Neural-network predictions for real and hypothetical materials (not first-principles results):

[ML-r²SCAN] YPt2Au3 (C2/m, no. 12): ΔHf = -0.59 eV per atom
[ML-r²SCAN+rVV10] amorphous Si66B26Li8 oxide (remark: a learned potential made the glass): mass density (ρ) = 2.13 g/cm³
[ML-r²SCAN+rVV10] Si-Al-O-N glass (cation ratio Si:Al = 93:7, N/(N+O) = 0.3) (remark: a learned potential made the glass): mass density (ρ) = 2.56 g/cm³
[ML-r²SCAN] Cu3IrRh4 (Amm2, no. 38): B0 = 238 GPa
[ML-r²SCAN+rVV10 with HSE06 band edges] quartz-structured GeO2(0001)/Cr(110) interface: n-type SBH = 0.93 eV
[ML-r²SCAN] SrTa4O11 (P6322, no. 182), neutral O-site vacancy, under oxygen-rich conditions: E_f = 5.46 eV
[ML-r²SCAN+U and HSE06] K4AgCuGeF12 (I41md): static dielectric constant = 7.5
[ML-HSE06] CaIr2O4 (Fd-3m, no. 227), (3 1 1) face, from the bulk band edges: ionization potential = 4.90 eV
[ML-r²SCAN+rVV10] C15H18INO (P-1): electron effective mass m* = 6.2 m0
[ML-r²SCAN] La10In3As3 (P-62m, no. 189): ħω_p = 1.48 eV
[ML-r²SCAN with HSE06 band edges] PbYbF5 (C2/c, no. 15), antisite Pb on the Yb sublattice, at the allowed chemical potentials that minimize its formation energy (remark: further charges may be stable): formation energy with the Fermi level at midgap = 0.38 eV
[ML-HSE06] BiSnOsO6 (P-31c): clamped-ion dielectric permittivity ε(∞) = 6.17
[ML-r²SCAN] YbPSi2 (P21/m, no. 11), (0 1 0) face: vacuum work function = 4.18 eV
[ML-r²SCAN+rVV10 with HSE06 band edges] Pnma GdScO3(100) on F-43m BeS(110) (remark: 4f levels left out): VBM of GdScO3 relative to BeS = -1.72 eV
[ML-r²SCAN+U+rVV10] Y2Mg3ScMnFe2O12 (P212121, no. 19), 300 K: lattice thermal conductivity without isotope scattering = 4.9 W/m-K
[ML-r²SCAN] ErPt2 deposited on GaN(10-10): areal energy density of the interface = 0.84 J m-2
[ML-r²SCAN] La2Y2Ga4CuAg3 (P3m1, no. 156): ħω_p = 2.65 eV
[ML-r²SCAN+rVV10] NbSe3(001)/cubic HfO2(111) (remark: this method failed a lab check): interface separation energy = 0.42 J m-2
[ML-r²SCAN] GaAl4Sb5 (R3m, no. 160), temperature: 300: isotopically pure average lattice thermal conductivity at room temperature (r2SCAN, BTE) = 41 W/m-K
[an ML model of a dielectric-dependent hybrid + SOC] La0.5Bi0.5InO3/SrZrO3 on SrHfO3(001) (remark: this method failed a lab check): CBM of SrZrO3 relative to La0.5Bi0.5InO3 = 0.85 eV
[ML-r²SCAN+rVV10 with HSE06 band edges] I-42d CuAlS2(101) on R3m MoS2(0001): VBM of CuAlS2 relative to MoS2 = -0.23 eV
[ML-HSE06] Ni2Pd2ScP (Fmmm, no. 69): estimated band gap = 0.00 eV
[ML-HSE06] BaIn2As2 (P21/m, no. 11), (0 2 1) face, from the bulk band edges: ionization potential = 3.59 eV
[ML-HSE06 + SOC] interface of GaAs with Ga0.625Al0.375P, coherently strained to (110)-oriented GaAs (remark: this method failed a lab check): VBM of GaAs relative to Al0.375Ga0.625P = 0.55 eV
[ML-r²SCAN with HSE06 band edges] Li2Mg2(SO4)3 (Pbcn, no. 60), Mg-site vacancy, at the allowed chemical potentials that minimize its formation energy (remark: further charges may be stable): formation energy with the Fermi level at midgap = -0.50 eV
[ML-r²SCAN+rVV10] Ti2N(210)/TiSi(210) (remark: this method failed a lab check): interface separation energy = 3.24 J m-2
[ML-r²SCAN] Ca3RuIr2 (Pmmm, no. 47): ΔHf = -0.21 eV per atom
[ML-r²SCAN] spinel magnesium thiochromite (remark: without LO-TO splitting): highest Γ-point phonon frequency = 384 cm⁻¹
[ML-r²SCAN] SrThAl3V5O20 (Pm-3m, no. 221) (remark: without LO-TO splitting): highest Γ-point phonon frequency = 1016 cm⁻¹
[ML-r²SCAN+U] SrMoO4 (strontium molybdate) (P21/c, no. 14): shear modulus = 23.7 GPa
[an ML model of a learned potential] Si-Y-O-N glass (cation ratio Si:Y = 75:25, N/(N+O) = 0.35): mass density (ρ) = 3.34 g/cm³
[ML-r²SCAN+rVV10] amorphous Hf55Nb41Zr4 oxide (remark: a learned potential made the glass): E = 114 GPa